These calculated values have been blurred a little, so none is exact

Calculations on a pair made of a S-on-C substitution and an As-on-Si substitution in 4H-SiC with approximate HSE06 hybrid DFT yield a binding energy (positive if they attract) (As_Si(+1) + S_C(0) → As_Si–S_C(+1)) of 0.97 eV.